ML-r2SCAN predicts that Cu₂Zn₄Al (Cmmm, #65) has a LSPR quality factor −ε′/ε″ (λ = 633 nm) of 0.56. ML-r2SCAN predicts that BaAlPt2Ga4 (Amm2) has a percentage of solar radiation absorbed by an opaque slab of 38.7 %. ML-r2SCAN predicts that Y₃Ru₂Pd (P4/mmm, #123) has a reflectivity for light of wavelength 450 nm of 40.4 %. ML-r2SCAN predicts that Cd₂HP (I-42d, #122) has a second-order elastic constant C44 of 27.2 GPa. ML-r2SCAN predicts that NaLaMgTeO6 (P21) has a m*_pol (electron) of 0.93 mₑ. ML-r²SCAN+rVV10 shifted to the HSE06 gap predicts that LaTeBr (P4/nmm, #129) has a theoretical maximum power conversion efficiency of a 0.5 μm thick solar cell from direct absorption of 14.9 %. ML-r²SCAN+U gives Mn2CoSnO4 (I-4) a predicted Eg (direct) of 0.96 eV. ML-r²SCAN shifted to the HSE06 gap predicts that Sr₃PtO₄ (I4/mmm, #139) has a 589 nm absorption coefficient due to k-conserving transitions of 0.0 per μm.